ML-r2SCAN predicts that amorphous SiO2/HfO2 with a mixed-oxide dipole layer (50% Bi, 50% Ca) (remark: a learned potential made the glass; this method failed a lab check; the HfO2 is largely crystalline) has a threshold shift of -0.878 V. ML-r2SCAN predicts that Mo2B on GaAs(001) has an interface energy of 1.65 J/m². ML-r²SCAN+rVV10 predicts that Ge2Sb6TeS10 [P21/m] (at 300 K) has an isotopically pure lattice thermal conductivity of 1.12 W/(m K). ML-r²SCAN+rVV10 with HSE06 band edges gives cubic Mo(110) deposited on orthorhombic MgB4(101) (remark: this method failed a lab check) an electron barrier of 0.73 eV.